AgBaC (P6_3/mmc, #194) | ML-r²SCAN | formation energy -0.07 eV atom⁻¹
Zr2CrY3 (Pmm2) | ML-r²SCAN | formation energy 0.10 eV atom⁻¹